Estimated by a model fitted to DFT

With estimated r2SCAN+rVV10, we obtain for Fm-3m PtSn2(110) on Im-3m Li(110) an ideal work of separation of 1.71 J/m².
With estimated r2SCAN+rVV10, we obtain for Ca(111) on KCl(110) (rock salt structure) (remark: this method failed a lab check: a work of adhesion's change between two substrates) an ideal work of separation of 0.47 J/m².
With estimated r2SCAN+rVV10, we obtain for hexagonal Tc (10-10)/tetragonal Bi<sub>2</sub>OS<sub>2</sub> (001) (remark: this method failed a lab check: work of separation) an ideal work of separation of 2.21 J/m².
Calculations on hexagonal AlN (10-10)/orthorhombic GaO<sub>2</sub>H (100) with estimated r2SCAN+rVV10 yield an ideal work of separation of 1.57 J/m².
Calculations on P4/mmm FePd(101) on I4/mmm TaNi2(112) with estimated r2SCAN+rVV10 yield an ideal work of separation of 4.08 J/m².
With estimated r2SCAN+rVV10, we obtain for orthorhombic ZrGe<sub>2</sub> (010)/cubic ZrB<sub>12</sub> (111) an ideal work of separation of 4.14 J/m².
Calculations on cubic TiRe (110)/rhombohedral B<sub>6</sub>As (10-11) with estimated r2SCAN+rVV10 (remark: this method failed a lab check: work of separation) yield an ideal work of separation of 4.99 J/m².
Calculations on tetragonal CdAs<sub>2</sub> (100)/monoclinic Ta<sub>2</sub>O<sub>5</sub> (100) with estimated r2SCAN+rVV10 yield an ideal work of separation of 0.64 J/m².
Calculations on cubic Ti<sub>3</sub>AlC (100)/hexagonal AuSn (10-10) with estimated r2SCAN+rVV10 yield an ideal work of separation of 2.33 J/m².
Calculations on cubic Nb (100)/cubic AgI (100) with estimated r2SCAN+rVV10 (remark: this method failed a lab check: work of separation) yield an ideal work of separation of 1.89 J/m².
With estimated r2SCAN+rVV10, we obtain for P63/mmc Os(0001) on I41/amd BaCu2O2(001) (remark: this method failed a lab check: work of separation) an ideal work of separation of 1.55 J/m².
With estimated r2SCAN+rVV10, we obtain for cubic ZnFe<sub>2</sub>O<sub>4</sub> (100)/cubic SrO (100) an ideal work of separation of 1.3 J/m².
Calculations on hexagonal MoP (10-10)/rhombohedral Bi<sub>2</sub>Te<sub>3</sub> (0001) with estimated r2SCAN+rVV10 (remark: this method failed a lab check: work of separation) yield an ideal work of separation of 0.53 J/m².
Calculations on cubic MgAu (111)/orthorhombic Ni<sub>2</sub>Ge (100) with estimated r2SCAN+rVV10 yield an ideal work of separation of 2.38 J/m².
Calculations on the Sr (001)/Al-terminated Ti<sub>3</sub>AlC<sub>2</sub> (0001) interface with estimated r2SCAN+rVV10 (remark: this method has passed no lab check, and failed one on pairs that react) yield an ideal work of separation of 1.38 J/m².
With estimated r2SCAN+rVV10, we obtain for orthorhombic FeAl<sub>6</sub> (001)/trigonal CaMg<sub>2</sub>Sb<sub>2</sub> (0001) (remark: this method failed a lab check: work of separation) an ideal work of separation of 1.24 J/m².